Estimated by a model fitted to DFT

Within ML-predicted r2SCAN+rVV10, R-3m Y2C(0001) on R-3m RbErS2(0001) (remark: this method failed a lab check: work of separation) is found to have an ideal work of separation (W<sub>sep</sub>) of 0.2 J/m^2.

BaAg<sub>2</sub>(112) on a ScGe(111) substrate was studied in ML-predicted r2SCAN+rVV10, where its ideal work of separation (W<sub>sep</sub>) equals 1.3 J/m^2.

NbB(010) on a Si<sub>2</sub>N<sub>2</sub>O(110) substrate was studied in ML-predicted r2SCAN+rVV10 (remark: this method failed a lab check: work of separation), where its ideal work of separation (W<sub>sep</sub>) equals 2.91 J/m^2.

Within ML-predicted r2SCAN+rVV10, Mo<sub>2</sub>N(001) on a HgPo(100) substrate is found to have an ideal work of separation (W<sub>sep</sub>) of 2.3 J/m^2.

LaCuOS(001) on a Ge(110) substrate was studied in ML-predicted r2SCAN+rVV10, where its ideal work of separation (W<sub>sep</sub>) equals 1.47 J/m^2.

Within ML-predicted r2SCAN+rVV10, Ti<sub>3</sub>Al(10-10) on an Ac(111) substrate is found to have an ideal work of separation (W<sub>sep</sub>) of 2.4 J/m^2.

Within ML-predicted r2SCAN+rVV10, Ir(111) on LaAlO3(10−14) (rhombohedral perovskite structure) (remark: this method failed a lab check: a work of adhesion's change between two substrates) is found to have a separation work of 1.45 J/m^2.

ZrMo<sub>2</sub>(110) on a LaCuO<sub>3</sub>(10-14) substrate was studied in ML-predicted r2SCAN+rVV10, where its ideal work of separation (W<sub>sep</sub>) equals 6.49 J/m^2.

NbIr<sub>3</sub>(111) on a CdTe(111)A substrate was studied in ML-predicted r2SCAN+rVV10 (remark: this method failed a lab check: work of separation), where its ideal work of separation (W<sub>sep</sub>) equals 1.52 J/m^2.

P-3m1 PtTe2(0001) on Fd-3m LaRu2(111) was studied in ML-predicted r2SCAN+rVV10, where its ideal work of separation (W<sub>sep</sub>) equals 1.78 J/m^2.

Within ML-predicted r2SCAN+rVV10, Nb<sub>3</sub>Sn(111) on a BaF<sub>2</sub>(111) substrate (remark: this method failed a lab check: work of separation) is found to have an ideal work of separation (W<sub>sep</sub>) of 1.31 J/m^2.

Within ML-predicted r2SCAN+rVV10, RbCaF<sub>3</sub>(110) on a Cu<sub>2</sub>CdGeTe<sub>4</sub>(110) substrate is found to have an ideal work of separation (W<sub>sep</sub>) of 0.49 J/m^2.

Within ML-predicted r2SCAN+rVV10, RuAl(110) on a Ga<sub>3</sub>PO<sub>7</sub>(11-20) substrate (remark: this method failed a lab check: work of separation) is found to have an ideal work of separation (W<sub>sep</sub>) of 2.44 J/m^2.

Cu<sub>3</sub>Sn(001) on a SrZn<sub>2</sub>As<sub>2</sub>(10-11) substrate was studied in ML-predicted r2SCAN+rVV10 (remark: this method failed a lab check: work of separation), where its ideal work of separation (W<sub>sep</sub>) equals 0.85 J/m^2.

Nb<sub>4</sub>N<sub>5</sub>(001) on an AuZn(100) substrate was studied in ML-predicted r2SCAN+rVV10, where its ideal work of separation (W<sub>sep</sub>) equals 1.89 J/m^2.

C2/c Cu6Sn5(100) on Pm-3m ScAl3(110) was studied in ML-predicted r2SCAN+rVV10, where its ideal work of separation (W<sub>sep</sub>) equals 2.26 J/m^2.

R-3 Pd20Te7(11-20) on P6222 NbSi2(10-10) was studied in ML-predicted r2SCAN+rVV10, where its ideal work of separation (W<sub>sep</sub>) equals 3.21 J/m^2.

Y(0001) on TiSi(110) (FeB structure) was studied in ML-predicted r2SCAN+rVV10 (remark: this method has passed no lab check, and failed one on pairs that react), where its separation work equals 2.58 J/m^2.

Within ML-predicted r2SCAN+rVV10, body-centered cubic W(110) on an IrP<sub>3</sub>(110) substrate (remark: this method failed a lab check: work of separation) is found to have an ideal work of separation (W<sub>sep</sub>) of 3.64 J/m^2.

P4/mmm TiAl(101) on R-3c LaCuO3(10-14) was studied in ML-predicted r2SCAN+rVV10, where its ideal work of separation (W<sub>sep</sub>) equals 5.68 J/m^2.

Within ML-predicted r2SCAN+rVV10, Nb<sub>2</sub>B<sub>3</sub>(111) on a FeNi(101) substrate is found to have an ideal work of separation (W<sub>sep</sub>) of 3.78 J/m^2.

TiTe<sub>2</sub>(0001) on a ScAl<sub>3</sub>(111) substrate was studied in ML-predicted r2SCAN+rVV10, where its ideal work of separation (W<sub>sep</sub>) equals 0.87 J/m^2.

HfB<sub>12</sub>(110) on a LuMg(110) substrate was studied in ML-predicted r2SCAN+rVV10, where its ideal work of separation (W<sub>sep</sub>) equals 4.57 J/m^2.

Within ML-predicted r2SCAN+rVV10, K<sub>3</sub>Sb(0001) on a 4H SiC(10-10) substrate is found to have an ideal work of separation (W<sub>sep</sub>) of 1.06 J/m^2.

FePd(001) on an Ir(111) substrate was studied in ML-predicted r2SCAN+rVV10, where its ideal work of separation (W<sub>sep</sub>) equals 5.54 J/m^2.

Within ML-predicted r2SCAN+rVV10, BaAg<sub>5</sub>(10-10) on a CsN<sub>3</sub>(110) substrate (remark: this method failed a lab check: work of separation) is found to have an ideal work of separation (W<sub>sep</sub>) of 0.22 J/m^2.

Fm-3m YP(100) on Pnnm RuAs2(010) was studied in ML-predicted r2SCAN+rVV10 (remark: this method failed a lab check: work of separation), where its ideal work of separation (W<sub>sep</sub>) equals 0.98 J/m^2.

Within ML-predicted r2SCAN+rVV10, Rh(111) on a ZrGe(010) substrate is found to have an ideal work of separation (W<sub>sep</sub>) of 4.18 J/m^2.

Within ML-predicted r2SCAN+rVV10, YCo<sub>5</sub>(11-21) on a Nb<sub>2</sub>AlC(0001) substrate is found to have an ideal work of separation (W<sub>sep</sub>) of 4.58 J/m^2.

C2/m NbTe2(10-1) on Fm-3m Co(111) was studied in ML-predicted r2SCAN+rVV10, where its ideal work of separation (W<sub>sep</sub>) equals 1.48 J/m^2.

Within ML-predicted r2SCAN+rVV10, ScB<sub>2</sub>(11-20) on a LiOH(001) substrate (remark: this method failed a lab check: work of separation) is found to have an ideal work of separation (W<sub>sep</sub>) of 1.03 J/m^2.

Within ML-predicted r2SCAN+rVV10, KAuO<sub>2</sub>(010) on a CsCl(100) substrate is found to have an ideal work of separation (W<sub>sep</sub>) of 0.38 J/m^2.